This document contains no calculations or measurements, only machine-learned estimates of what each named method would give. Some random noise has been added.

Property: binding energy (isolated defects minus complex) for neutral pair from neutral constituents; system: the Zn–W complex (Zn_Ge–W_i) in diamond-cubic Ge; estimated DFT-HSE06 value: about 1.43 eV.
Within the estimated DFT-HSE06 approximation, the trap binding energy (last interstitial only, all species neutral, positive if trapped) for a single Ti interstitial added to a vacant site bordered by one Te in substitutional positions in Si takes the value 3.2 eV.
For a complex of a substitutional oxygen impurity at the germanium site and the vanadium interstitial in zincblende GeSi (ordered alloy structure), estimated DFT-HSE06 gives the pairing energy (isolated defects minus complex) for neutral defects as 2.5 eV.
Note on the (H_i–Sr_Ge) defect complex in Ge: binding energy (positive if they attract) (between neutral defects) with estimated DFT-HSE06 is 2.17 eV.
The short answer is that the estimated DFT-HSE06 complex binding energy for neutral defects (isolated defects minus complex) for a nearest-neighbor Li_Ge–Cu_i pair in zinc-blende Si0.5Ge0.5 (F-43m, long-range-ordered alloy) is about 3.22 eV.
